35.1Ga2O3–47.3TiO2–17.6GeO2 glass (mol%) by ML-r2SCAN+rVV10 (remark: a learned potential made the glass) → formation energy -2.45 eV/atom
Si20Se80 glass by ML-r2SCAN+rVV10 (remark: a learned potential made the glass) → formation energy -0.21 eV/atom
Si0.52Al0.29Y0.19O0.844N0.611 glass by ML-r2SCAN+rVV10 (remark: a learned potential made the glass) → formation energy -2.37 eV/atom
amorphous Sb76Ge24 oxide by ML-r2SCAN+rVV10 (remark: a learned potential made the glass) → formation energy -1.47 eV/atom
amorphous Ge12Sn23Zn50S15 by ML-r2SCAN+rVV10 (remark: a learned potential made the glass) → formation energy -0.02 eV/atom
65.5SiO2–21.2Al2O3–13.3SrO glass (mol%) by ML-r2SCAN+rVV10 (remark: a learned potential made the glass) → formation energy -3.11 eV/atom
35.3Al2O3–56.1ZrO2–8.6Lu2O3 glass (mol%) by ML-r2SCAN+rVV10 (remark: a learned potential made the glass) → formation energy -3.48 eV/atom
56.6In2O3–32.1Ga2O3–11.3ZnO glass (mol%) by ML-r2SCAN+rVV10 (remark: a learned potential made the glass) → formation energy -1.84 eV/atom
46Al2O3–19ZrO2–19HfO2–16.1SiO2 glass (mol%) by ML-r2SCAN+rVV10 (remark: a learned potential made the glass) → formation energy -3.32 eV/atom
37Al2O3–41.1MgO–21.9SiO2 glass (mol%) by ML-r2SCAN+rVV10 (remark: a learned potential made the glass) → formation energy -3.11 eV/atom
amorphous Fe50Al50 oxide by ML-r2SCAN+rVV10 (remark: a learned potential made the glass) → formation energy -2.69 eV/atom
amorphous Si67La18C15 oxynitride with 71% N by ML-r2SCAN+rVV10 (remark: a learned potential made the glass) → formation energy -1.66 eV/atom
Fe74P7Si13Co6 glass by ML-r2SCAN meta-GGA (remark: a learned potential made the glass) → formation energy -0.07 eV/atom
amorphous Si56Ge23Al13Ba8 oxide by ML-r2SCAN+rVV10 (remark: a learned potential made the glass) → formation energy -2.74 eV/atom
73.4TeO2–12Al2O3–10.8La2O3–3.8B2O3 glass (mol%) by ML-r2SCAN+rVV10 (remark: a learned potential made the glass) → formation energy -1.97 eV/atom
49.1ZnO–36.6SiO2–14.3B2O3 glass (mol%) by ML-r2SCAN+rVV10 (remark: a learned potential made the glass) → formation energy -2.36 eV/atom
amorphous Ba33Ge26Ti21Sc20 oxide by ML-r2SCAN+rVV10 (remark: a learned potential made the glass) → formation energy -2.99 eV/atom
Sb50Ga50 glass by ML-r2SCAN+rVV10 (remark: a learned potential made the glass) → formation energy 0.01 eV/atom
amorphous Mo80Ir20 by ML-r2SCAN meta-GGA (remark: a learned potential made the glass) → formation energy 0.18 eV/atom
Co74Fe14B12 glass by ML-r2SCAN meta-GGA (remark: a learned potential made the glass) → formation energy 0.06 eV/atom
Si0.79Ca0.21O0.599N0.794 glass by ML-r2SCAN+rVV10 (remark: a learned potential made the glass) → formation energy -1.95 eV/atom
Ag23Hf20Se57 glass by ML-r2SCAN+rVV10 (remark: a learned potential made the glass) → formation energy -0.83 eV/atom
amorphous Zn82Ge10Ga8 oxide by ML-r2SCAN+rVV10 (remark: a learned potential made the glass) → formation energy -1.62 eV/atom
54.5In2O3–34.7SiO2–10.7Ga2O3 glass (mol%) by ML-r2SCAN+rVV10 (remark: a learned potential made the glass) → formation energy -2.09 eV/atom